Machine-learning estimates, not calculations

Calculations on PdCoO₂(011̄5) with a Mg(101̄0) overlayer with ML-r2SCAN+rVV10 yield a work of separation of 3.04 J/m².

With ML-r2SCAN+rVV10, we obtain for Na(100) with an Au(100) overlayer a work of separation of 1.71 J/m².

Calculations on GaGeTe(0001) with a Ti₂Se(100) overlayer with ML-r2SCAN+rVV10 (remark: this method failed a lab check: work of separation) yield a work of separation of 1.3 J/m².

Calculations on RuSb₂(010) with a FeNi₃(100) overlayer with ML-r2SCAN+rVV10 (remark: this method failed a lab check: work of separation) yield a work of separation of 2.48 J/m².

Calculations on Cs₂PtCl₆(111) with an In₂Si₂O₇(010) overlayer with ML-r2SCAN+rVV10 yield a work of separation of 0.57 J/m².

With ML-r2SCAN+rVV10, we obtain for Cs₂TeBr₆(111) with a PtTe₂(0001) overlayer (remark: this method failed a lab check: work of separation) a work of separation of 0.27 J/m².

Calculations on Ta₂C(101̄0) with a Ta₅N₆(0001) overlayer with ML-r2SCAN+rVV10 yield a work of separation of 4.54 J/m².

With ML-r2SCAN+rVV10, we obtain for FeAl₃Si₂(001) with a HoRh(110) overlayer a work of separation of 3.1 J/m².

Calculations on TiS₂(0001) with a CuInO₂(011̄2) overlayer with ML-r2SCAN+rVV10 yield a work of separation of 0.68 J/m².

With ML-r2SCAN+rVV10, we obtain for CaS(100) with a Li(100) overlayer (remark: this method failed a lab check: work of separation) a work of separation of 0.59 J/m².

Calculations on NaErS₂(101̄4) with a MgAl₂O₄(100) overlayer with ML-r2SCAN+rVV10 yield a work of separation of 1.41 J/m².

Calculations on Pnma NdGaO3(110) on I-42d CuGaS2(103) with ML-r2SCAN+rVV10 yield a work of separation of 1.07 J/m².